Machine-learning estimates, not calculations

The nitrogen-vacancy pair (N(O)–Vac(Hf)) in o-HfO2 [Pca21] was studied in ML-predicted HSE (remark: shallow levels aren't counted), where its (0/-) thermodynamic transition level below the conduction band edge equals 3.58 eV.

Within ML-HSE, the indium-sulfur pair (In(C)–S(Si)) in 4H-SiC is found to have a binding energy Eb (energy released on pairing) for Fermi level at the valence band maximum of 0 eV.

The chromium-copper pair (Cr(i)–Cu(i)) in C [Fd-3m] was studied in estimated HSE, where its binding energy Eb (energy released on pairing) for Fermi level at the conduction band minimum equals 2.16 eV.

Within ML-estimated HSE, the phosphorus-manganese pair (P(Al)–Mn(i)) in α-Al2O3 (remark: shallow levels aren't counted) is found to have a (5+/4+) thermodynamic transition level below the conduction band edge of 7.22 eV.